Estimated by a model fitted to DFT

At the ML-estimated r²SCAN+rVV10 level, a Cd(0001)/Al-terminated Ti$_3$AlC$_2$(0001) stack (remark: this method has passed no lab check, and failed one on pairs that react) shows a work of separation of 1.5 J/m².

At the ML-estimated r²SCAN+rVV10 level, Pb(111) on BaO-ended BaZrO3(001) (cubic perovskite structure) (remark: this method failed a lab check: a work of adhesion's change between two substrates) shows a work of separation of 0.56 J/m².